Compound; Symmetry; Case; Functional; Remark; Result
film of Mo3Si on AlGaN2(0001); -; -; ML-r²SCAN with HSE06 band edges; this method failed a lab check; Schottky barrier Φn 1.6 eV
amorphous As–Te–Se (69 at.% As, 4 at.% Te and 27 at.% Se); -; -; ML-r²SCAN+rVV10; a learned potential made the glass; Young's modulus 20 GPa
amorphous TiAlLaOx (Ti:Al:La = 51:31:18); -; -; ML-r²SCAN+rVV10; a learned potential made the glass; Young's modulus 118 GPa
amorphous Ti0.9Al0.1Te1.95 on monolayer WS2; -; -; ML-r²SCAN with hybrid band edges; "a learned potential made the glass; this method failed a lab check"; electron injection barrier 0.9 eV
β-Al0.75In0.5Ga0.75O3/β-Al1.25In0.5Ga0.25O3 heterojunction (substrate: β-Al0.75Ga1.25O3(−201)); -; -; an ML model of a dielectric-dependent hybrid with spin–orbit coupling; this method failed a lab check; Ev(β-Al0.75In0.5Ga0.75O3) - Ev(β-Al1.25In0.5Ga0.25O3) 0.2 eV
In0.4375Ga0.5625As/In0.1875Al0.8125As0.1875P0.8125 heterojunction (substrate: InP(001)); -; -; ML-HSE06 with spin–orbit coupling; this method failed a lab check; Ev(In0.4375Ga0.5625As) - Ev(In0.1875Al0.8125As0.1875P0.8125) 0.5 eV
Li2ZnH4; R3m, rhombohedral; -; ML-r2SCAN; -; predicted band gap 3.9 eV
(101)-oriented YCu4Au2 surface; I4/mmm, tetragonal; -; ML-r2SCAN; -; work function Φ 4.4 eV
CdBeSe2; P-4m2; at 300 K; ML-r2SCAN; -; κL (isotopically pure) 10 W m⁻¹ K⁻¹
Cr4Al8Si3; P-1, triclinic; -; ML-r2SCAN; -; Drude plasma frequency 1.7 eV
La3HfScGe8; C2, monoclinic; -; ML-r2SCAN; without LO-TO splitting; highest optical phonon frequency at Γ 244 1/cm
Fm-3m NaI(100)/R-3c Ga2O3(10-11) heterostructure, fit 2; -; -; ML-r²SCAN+rVV10 with HSE06 band edges; -; Ev(NaI) - Ev(Ga2O3) 2.1 eV
C16H22O2; P-1; -; ML-r²SCAN+rVV10; -; mh 7 m_e
Bi(0001) on In2O3(01−12) (corundum structure); -; -; ML-r²SCAN+rVV10 with HSE06 band edges; -; Schottky barrier Φn 0.1 eV
InRhF6; C2/m, monoclinic; antisite rhodium on the indium sublattice; ML-HSE06; further charges may be stable; transition level ε(+/0) measured from the VBM 0.4 eV
Ca4AlSn7P3Au3; I4mm, tetragonal; -; ML-r2SCAN; -; Drude plasma frequency 3.8 eV